compound & symmetry & case & theory & phonon thermal conductivity of the isotopically pure crystal [W/mK] \\
\hline
BaMn(SO₄)₂ & C2/m, no. 12 & at 300 K & ML-r²SCAN+U & 1.06 \\